Estimated by a model fitted to DFT

MgF₂ (101) (P4₂/mnm)/InPO₄ (010) (Cmcm) interface | ML-estimated r2SCAN+rVV10 | work of separation 0.63 J/m²
I4/mmm WSi2(110) on P212121 BaGeO3(001) | ML-estimated r2SCAN+rVV10 (remark: this method failed a lab check: work of separation) | work of separation 0.91 J/m²
Y (0001) in contact with PtSi (011) | ML-estimated r2SCAN+rVV10 (remark: this method has passed no lab check, and failed one on pairs that react) | work of separation 3.49 J/m²
NdTe (100) (Fm3̄m)/CaF₂ (111) (Fm3̄m) interface | ML-estimated r2SCAN+rVV10 (remark: this method failed a lab check: work of separation) | work of separation 0.45 J/m²
Y₅Si₃ (101̄0) (P6₃/mcm)/CaCl₂ (100) (Pnnm) interface | ML-estimated r2SCAN+rVV10 (remark: this method failed a lab check: work of separation) | work of separation 0.9 J/m²
Al (001) in contact with NaTaO₃ (001) | ML-estimated r2SCAN+rVV10 (remark: this method failed a lab check: a work of adhesion's change between two substrates) | work of separation 1.09 J/m²
P21/c NdS2(010) on Fd-3m ZnAl2O4(100) | ML-estimated r2SCAN+rVV10 | work of separation 1.85 J/m²
Cd₂GeAs₄ (100) (Pnma)/AgCu₂PS₄ (010) (Pmn2₁) interface | ML-estimated r2SCAN+rVV10 | work of separation 0.6 J/m²
Pnma CoB(001) on R3m NiS(10-11) | ML-estimated r2SCAN+rVV10 | work of separation 3.11 J/m²
Y₃Ge₅ (001) (Fdd2)/Pd₃Te₂ (010) (Cmcm) interface | ML-estimated r2SCAN+rVV10 | work of separation 2.1 J/m²
Fm-3m NbC(100) on Pm-3m TmMg(110) | ML-estimated r2SCAN+rVV10 | work of separation 2.68 J/m²
InGaAs₂ (112) (P4̄m2) [zincblende (110)]/SiO₂ (100) (P4₁2₁2) interface | ML-estimated r2SCAN+rVV10 | work of separation 1.46 J/m²